Estimated by a model fitted to DFT

With ML-estimated r2SCAN+rVV10, we obtain for MoB2 (10-11) on an Au (110) substrate a work of separation of 3.03 J/m².